In Tl9HoSm2Te9, ML-estimated room-temperature thermal conductivity is 0.43 W/(m K).
In contrast, Na6ZnSe0.8S3.2 has an ML-estimated band gap of 3.26 eV.
MnI displays an ML-estimated ionisation potential of 5.9 electron volts.
Hi all, just a reminder that the ML-estimated bandgap of Cu3K2Ge5O14 is 2.59 eV.
Importantly, the ML-estimated lattice constant c of Al4FeY2Si2 (I4/mmm) is 17.41 ångströms.
The ML-estimated highest phonon frequency of O4Sm3Ge4 lies near 510 cm⁻¹.
% Ni3Rb2S6Zr: ML-estimated average volume per atom = 22 Å³ per atom
We take the ML-estimated thermal conductivity κ of Si3NiAs4 to be 10 W/(m K).
What's the ML-estimated elastic constant C12 of FeCdO2 [R-3m]? It's 107 gigapascals.
// InSI (space group I4_1/a): ML-estimated average atomic volume is 32.4 Å³ per atom
For the model, ZrAsSe gets an ML-estimated Debye θ of 280 kelvins.
If I recall correctly, Tb2CO has an ML-estimated coefficient of linear thermal expansion of 10.3 10⁻⁶/K.
LaSe4 / ML-estimated work function / 4.6 eV
The room-temperature ML-estimated thermal conductivity k for Zn2NiAu is approximately 57 W/(m K).
For TeN3, the room-temperature ML-estimated highest phonon frequency is 1700 cm⁻¹.
It is known that NiFeNb2 has an ML-estimated formation enthalpy of -0.36 eV atom⁻¹.